Estimates, from a fitted model

For each compound: ML-estimated highest phonon frequency [cm⁻¹]; ML-estimated heat conductivity [W/(m K)]; ML-estimated volume per atom [Å³/atom]; ML-estimated heat of formation [eV/atom]
Sr0.004Pb0.396Sn0.4O0.2Te 330, 0.53, 30, -0.45
Ba4 Cl11 Eu1 240, 1.04, 29, -2.8
Br2 Ir1 O1 710, 2.75, 22, -0.50
Hf0.97Zr0.03GeO4 810, 6.5, 10.4, -2.9
HgS0.7O0.3 530, 0.72, 22, -0.34
F4 Na1 O1 V1 980, 1.59, 13.6, -2.8
Ge3 O4 780, 5.3, 13.8, -1.7
Cu3 F1 P3 Sn1 420, 7.3, 16.5, -0.45
Ce1 Mn1 O3 600, 3.44, 12.1, -3.0
Bi3 Nd2 O4 Sb1 Y9 380, 4.07, 23, -1.8
CaClH9 [P63/mmc] 2300, 2.37, 10.7, -0.34
K3 Mo1 O8 900, 1.34, 15.0, -1.4
Ge2 Ni1 O7 Sr2 880, 2.51, 14.7, -2.4
Au1 Cs1 In2 150, 12.0, 32, -0.31
Cd1 Cr4 P2 Se10 420, 1.57, 22, -0.53
Sr2NiO3 590, 3.50, 14.4, -2.4
ZrCd1.92Zn0.08H12O6F8 2600, 1.05, 9.7, -1.8
Sr2CrO5 940, 2.21, 15.4, -2.7
B2 H2 O5 Sr1 2800, 2.03, 9.8, -2.4
B4 Zr3 [#71] 740, 53, 12.0, -1.0
Cd1 Sb1 Te1 170, 1.16, 30, -0.24
Ca2 I1 Li1 O6 740, 2.31, 11.8, -2.1
Cl11 Hg5 Rb1 340, 0.363, 28, -1.0
Cu2 Pt1 S4 390, 3.05, 17.7, -0.32
Br3 Ca4 Ge6 N3 O19 1300, 1.64, 14.8, -1.8
FeAg2Br3 200, 0.64, 25, -0.53
CrFeS3 390, 3.90, 17.5, -0.71
RbTaSi0.15Ge2.85O9 1000, 1.99, 15.6, -2.3
As1 Fe1 Ni1 280, 2.88, 12.7, -0.24
B6 Bi2 O13 Zn1 1400, 2.03, 11.0, -2.3
Sr3NiNb2O9 840, 2.32, 12.6, -3.0
Cl6 In1 Li1 Rb2 320, 0.81, 26, -1.9